At the ML-r²SCAN level, orthorhombic Mg2Pd3P3 (Pnma) shows a modulus of rigidity (G) of 35 GPa.
According to ML-r²SCAN, trigonal Be24C9N4 (P-3m1) has a ΔE_f of -0.5 eV atom⁻¹.
At the ML-r2SCAN+rVV10 level, orthorhombic La2Rh3Bi5 (Cmc21) shows an estimated E_gap of 0.0 eV.
According to ML-r2SCAN+rVV10, rhombohedral N8Sb9 (R-3m) has a modulus of rigidity (G) of 29 GPa.
According to ML-r²SCAN, monoclinic lutetium tungstate (Lu2W3O12) (C2/c) has a modulus of rigidity (G) of 43 GPa.
According to ML-r2SCAN+rVV10 with HSE06 band edges, P63/mmc MnTe(11-20) contacted by Fm-3m La(100) (remark: this method failed a lab check) has an n-type SBH of 0.4 eV.
At the ML-r²SCAN level, Al and Mn on each other's sites in LaMn2Al20 (Fd-3m) (charge: 0) shows a swap energy ΔE_swap for two nearby atoms of 1.4 eV.
According to ML-r²SCAN, tetragonal Ti33Sn2Si13 (I422) has a modulus of rigidity (G) of 89 GPa.
At the ML-r²SCAN level, an amorphous SiO2/HfO2 gate stack with 50% La–50% Mo oxide dipole layer (remark: a learned potential made the glass; this method failed a lab check; the HfO2 is largely crystalline) shows a change in threshold voltage of -0.44 V.
At the ML-r²SCAN level, ThVO4F (C2/m) shows a m_h of 4 mₑ.
At the ML-HSE level, Fr2Rb7Yb3Mg3Sb7 (Cm) shows an estimated E_gap of 1.1 eV.
According to ML-r²SCAN, amorphous In27.8Zn11Ga3.4O57.8 (remark: a learned potential made the glass) has a static dielectric constant of 15.
At the ML-r²SCAN level, hexagonal In2Cu2Bi3 (0001) (P63/mmc) shows a work function φ of 4.1 eV.
At the ML-r²SCAN level, Mo3Ta on amorphous ZrO2 with 4.5 O/nm² between them (remark: a learned potential made the glass) shows an unrelaxed work of separation of 3.3 J/m2.
At the ML-r2SCAN and HSE06 level, Ag2TcF7 (C2/c) shows a static dielectric constant ε_0 of 8.
According to ML-HSE, SrCrSeO6 (C2) has an estimated E_gap of 2.8 eV.
According to ML-r²SCAN, cubic La6Sr2Pd (Fm-3m) has an intraband plasma frequency of 2.3 eV.
According to ML-r2SCAN+rVV10 with HSE06 band edges, an Al vacancy in orthorhombic cadmium thioaluminate (CdAl2S4) (Pnma) (remark: further charges may be stable) has an ε(0/−1) − E_v of 1.4 eV.
At the ML-r²SCAN level, orthorhombic Ti2InSi2 (Cmmm) shows an intraband plasma frequency of 3.3 eV.
According to ML-HSE, W incorporated on the Ta sublattice in orthorhombic Ta2Pt3Se8 (Pbam) (remark: further charges may be stable) has an ε(+1/0) − E_v of 1.0 eV.
At the ML-r2SCAN+rVV10 level, rhombohedral KNdS2 (R-3m) (calculated at 300 K) shows a lattice contribution to thermal conductivity in the isotopically pure limit of 5 W/m-K.
According to ML-r²SCAN, the (0001) surface of Ca7Fe13 (P-6m2) has a work function φ of 2.6 eV.
According to ML-r²SCAN, RuAl on a Si(001) substrate, with interfacial Hf has a specific interface energy γ_i of 0.0 J/m2.
According to ML-r²SCAN, AgMg2AlSe4 (I-42m) has a static dielectric constant ε_0 of 7.
According to ML-r²SCAN, L21-Ni2TiAl (110) has a work function φ of 4.3 eV.
At the ML-r²SCAN level, orthorhombic ZnBe3O4 (010) (Pmn21) (from the bulk band edges) shows an E_vac − E_VBM of 6.9 eV.
At the ML-r2SCAN+rVV10 level, amorphous Hf14.2Zr13.1Zn9.1O63.6 (remark: a learned potential made the glass) shows a formation energy of -3.3 eV atom⁻¹.
At the ML-r2SCAN+rVV10 with HSE06 band edges level, the Os(0001)/single-layer α-In2Se3 (octahedral In down) junction (remark: this method failed a lab check) shows an n-type SBH of -0.2 eV.
According to ML-r2SCAN+rVV10 with HSE06 band edges, P63mc InN(11-20) on P63mc ZnO(10-10) has a valence-band edge of InN above that of ZnO of 0.9 eV.
According to ML-r2SCAN+rVV10 with HSE06 band edges, the Ag(001)/K-terminated KMgF3(001) (cubic perovskite structure) interface has an n-type SBH of 5.3 eV.
According to ML-r2SCAN+rVV10, tetragonal SiGeSe4 (110) (I-4) has an E_vac − E_VBM of 5.9 eV.
According to ML-r²SCAN, tetragonal HfV2B4 (105) (I4/mmm) has a work function φ of 4.2 eV.